Output of a DFT surrogate for possibly hypothetical materials (not simulated directly).

With ML-r2SCAN meta-GGA, we obtain for the (111) facet of Pd9Al2Sb (#123) a surface energy σ of 1.52 J/m².